Predictions of a model fitted to DFT for possibly hypothetical materials (not first-principles results)

| compound | symmetry | theory | states at Fermi level with spin-orbit coupling [per eV per atom] |
|---|---|---|---|
| tetragonal LaNbSb | P4/nmm | ML-r2SCAN meta-GGA | 0.46 |